# Predictions of a model fitted to DFT for real and hypothetical materials (not calculations)

TiO$_2$ in P2$_1$/c, substitutional Al impurity at the Ti site (Al$_\text{Ti}$) by ML-DFT (r2SCAN) (remark: further charges may be stable) => acceptor ionization energy (0/1-) 0.6 eV
Sr$_7$Mn$_5$Al$_7$Ge$_{14}$Ir$_8$ in Amm2 by ML-hybrid DFT (HSE06) => estimated bandgap energy 0.0 eV
MoZr deposited on a-HfO$_2$ by ML-DFT (r2SCAN) (remark: a learned potential made the glass) => unrelaxed work of adhesion 3.3 J/m²
YCl$_3$ in C2/m by ML-r2SCAN+rVV10 (remark: without LO-TO splitting) => top zone-centre optical mode 293 cm-1